# Estimates from a network trained on simulations for possibly hypothetical materials (not simulated directly)

ML-r²SCAN predicts that a (1 1 0)-oriented surface of V2CuSb3 [P-4m2] has an adsorption energy E_ads of O at the r2SCAN level of -1.04 eV.